Surrogate-model predictions for known or invented materials.

ML-DFT (r2SCAN) predicts that Sc4CoAg3 (P4/mmm) has a transverse wave speed c_T of 2.43 km s⁻¹.